Estimates, from a fitted model

ML-estimated a-axis lattice constant [Å]
HoCdAgP2 (P-3m1, no. 164) | 4.192
Ho0.99Y0.01InPd (P-62m, no. 189) | 7.76
Ba6Er2Zr4O17 (P63/mmc, no. 194) | 5.791
Er0.4Lu0.6O4V (I41/amd, no. 141) | 7.12
CsTl2Si4 (I-4c2) | 9.44
Hf3Ca3AgF20 (P63/m, no. 176) | 9.75
Sm3NiN (Pm-3m, no. 221) | 5.180
Ti0.98Fe0.02 (Im-3m, no. 229) | 3.133